ML-r2SCAN+rVV10 with HSE06 band edges gives Sr₂Ta₂O₇(010) covered by LaSn₃(100), lattice match 2 (remark: this method failed a lab check) an electron barrier of -0.07 eV.
ML-r2SCAN+rVV10 with HSE06 band edges predicts that PdS(001) covered by LaRh₂(111) (remark: this method failed a lab check) has an electron barrier of -0.12 eV.
ML-r2SCAN+rVV10 with HSE06 band edges predicts that Fm-3m TiN(100) on I-42d AgAlS2(101) (remark: this method failed a lab check) has an electron barrier of 1.14 eV.
ML-r2SCAN+rVV10 with HSE06 band edges predicts that Ca₂ZnN₂(001) covered by Al(110), lattice match 3 (remark: this method failed a lab check) has an electron barrier of 0.42 eV.
ML-r2SCAN+rVV10 with HSE06 band edges gives Ba₂SnO₄(001) covered by W₂C(101), lattice match 2 (remark: this method failed a lab check) an electron barrier of 0.48 eV.
ML-r2SCAN+rVV10 with HSE06 band edges gives P4/mmm TiAl(110) on R-3c InF3(01-12), fit 2 (remark: this method failed a lab check) an electron barrier of 0.19 eV.
ML-r2SCAN+rVV10 with HSE06 band edges gives GaF₃(0001) covered by PtSi(100) (remark: this method failed a lab check) an electron barrier of 1.95 eV.
ML-r2SCAN+rVV10 with HSE06 band edges predicts that C2/m Ni3Sn4(001) on P63/mmc MoS2(0001) (remark: this method failed a lab check) has an electron barrier of 0.48 eV.
ML-r2SCAN+rVV10 with HSE06 band edges gives YScO₃(110) covered by Nb₆C₅(110) (remark: this method failed a lab check) an electron barrier of 2.42 eV.
ML-r2SCAN+rVV10 with HSE06 band edges predicts that Fddd TiSi2(010) on Pca21 ZrO2(110) (remark: this method failed a lab check) has an electron barrier of 1.33 eV.
ML-r2SCAN+rVV10 with HSE06 band edges predicts that TiP₂S₆(100) covered by Nb₂AlC(0001) (remark: this method failed a lab check) has an electron barrier of 0.82 eV.
ML-r2SCAN+rVV10 with HSE06 band edges predicts that BaCu₂O₂(001) covered by Al(100) (remark: this method failed a lab check) has an electron barrier of 0.81 eV.
ML-r2SCAN+rVV10 with HSE06 band edges gives Cu₂CdSiS₄(110) covered by ZrRu(110) (remark: this method failed a lab check) an electron barrier of 0.84 eV.
ML-r2SCAN+rVV10 with HSE06 band edges gives CaSb₂O₆(101̄2) covered by Ho(101̄0) (remark: this method failed a lab check; 4f levels left out) an electron barrier of 0.19 eV.
ML-r2SCAN+rVV10 with HSE06 band edges predicts that ZrGeO₄(001) covered by Ta₂Se(001) (remark: this method failed a lab check) has an electron barrier of 1.08 eV.
ML-r2SCAN+rVV10 with HSE06 band edges gives P63/mmc Sr(10-11) on P2/c LuTaO4(11-1) (remark: this method failed a lab check) an electron barrier of 0.60 eV.
ML-r2SCAN+rVV10 with HSE06 band edges gives La₂O₂Se(011̄1) covered by CoGe(001) (remark: this method failed a lab check) an electron barrier of 1.38 eV.
ML-r2SCAN+rVV10 with HSE06 band edges gives c-BN(110) covered by PtSb(101̄0) (remark: this method failed a lab check) an electron barrier of 2.68 eV.
ML-r2SCAN+rVV10 with HSE06 band edges gives SrCaGe(100) covered by Mo(110) (remark: this method failed a lab check) an electron barrier of 0.26 eV.
ML-r2SCAN+rVV10 with HSE06 band edges gives C2/m CuAl(10-1) on R-3m LaCuO2(01-12) (remark: this method failed a lab check) an electron barrier of 1.06 eV.
ML-r2SCAN+rVV10 with HSE06 band edges gives In₄Sn₃O₁₂(100) covered by CoSi₂(110) (remark: this method failed a lab check) an electron barrier of -0.53 eV.
ML-r2SCAN+rVV10 with HSE06 band edges gives MgF₂(101) covered by SrMg(111), lattice match 2 (remark: this method failed a lab check) an electron barrier of 1.84 eV.
ML-r2SCAN+rVV10 with HSE06 band edges predicts that ZrGeO₄(001) covered by SrHg(100) (remark: this method failed a lab check) has an electron barrier of 0.79 eV.
ML-r2SCAN+rVV10 with HSE06 band edges gives MgSe(100) covered by Ti₃AlN(111), lattice match 2 (remark: this method failed a lab check) an electron barrier of -0.12 eV.